Machine-learning estimates, not calculations

At the surrogate r2SCAN level, N migration by the vacancy mechanism in ZrO2 [P42/nmc] (tetragonal, on O's site, paired with a vacancy of O, charge +1) shows a migration barrier of 1.14 eV.
According to surrogate HSE06, the C-Se pair (C_Si–Se_Si) in 4H-silicon carbide has an Eb for C_Si^{×} + Se_Si^{••} -> (C_Si–Se_Si)^{••} (positive if bound) of 0.15 eV.
At the estimated HSE06 level, the Ag-C pair (Ag_Si–C_i) in diamond cubic silicon (remark: shallow levels aren't counted) shows a charge-state transition level (0/−) referenced to the VBM of 0.63 eV.
According to estimated HSE06, La migration by the vacancy mechanism in ZnTe [F-43m] (zinc-blende, on Zn's site, paired with a vacancy of Zn, charge -1) has a migration barrier of 1.66 eV.
At the estimated HSE06 level, the N-Li pair (N_S–Li_i) in 2H-molybdenum(IV) sulfide [P63/mmc] shows an Eb for N_S′ + Li_i^{•} -> (N_S–Li_i)^{×} (positive if bound) of 0.88 eV.
At the ML-predicted HSE06 level, Te on O's site next to interstitial H in alpha-quartz SiO2 [P3221] shows an Eb for Fermi energy at mid-gap (positive if bound) of 0.86 eV.
According to surrogate r2SCAN, Pt diffusing interstitially in wurtzite zinc(II) oxide [P63mc] (charge state +3) has a migration barrier of 1.08 eV.
At the ML-HSE06 level, the Mn-vacancy pair (Mn_Zn–V_Se) in zinc-blende ZnSe shows an Eb for Fermi energy at the valence band edge (positive if bound) of 0 eV.
According to ML-HSE06, the N-Y pair (N_O–Y_In) in bixbyite indium sesquioxide [Ia-3] has an Eb for Fermi energy at mid-gap (positive if bound) of 0.11 eV.
At the estimated HSE06 level, Cl on O's site next to a vacancy of O in MgO [Fm-3m] (remark: shallow levels aren't counted) shows a charge-state transition level (3+/2+) referenced to the VBM of 2.3 eV.
According to ML-predicted HSE06, the Zr-Cr pair (Zr_Al–Cr_i) in alpha-aluminium oxide [R-3c] has an Eb for Zr_Al^{•} + Cr_i^{•} -> (Zr_Al–Cr_i)^{••} (positive if bound) of -0.08 eV.
According to surrogate HSE06, the Cl-P pair (Cl_N–P_N) in wurtzite gallium(III) nitride has an Eb for Cl_N^{×} + P_N^{×} -> (Cl_N–P_N)^{×} (positive if bound) of 0.1 eV.
According to ML-predicted HSE06, Si on Ga's site next to a vacancy of Ga in InGaZnO4 [P2/m] (an ordered alloy) has an Eb for Si_Ga^{•} + V_Ga′′′ -> (Si_Ga–V_Ga)′′ (positive if bound) of 1.39 eV.
According to estimated HSE06, the Se-Ga pair (Se_O–Ga_i) in beta-gallia [C2/m] has an Eb for Fermi energy at the conduction band edge (positive if bound) of 0.34 eV.
According to ML-estimated HSE06, S diffusing interstitially in diamond-cubic carbon [Fd-3m] (charge state +2) has a migration barrier of 2.28 eV.
At the ML-predicted HSE06 level, the Ga-vacancy pair (Ga_La–V_O) in rhombohedral lanthanum aluminum oxide [R-3c] (remark: shallow levels aren't counted) shows a charge-state transition level (2+/0) referenced to the VBM of 3.67 eV.